Machine-learning estimates, not calculations

We ran estimated r²SCAN+rVV10 on F-43m GaAs(110) on P21/m Bi2In4S9(001) and found that its work of separation is 1 J/m2.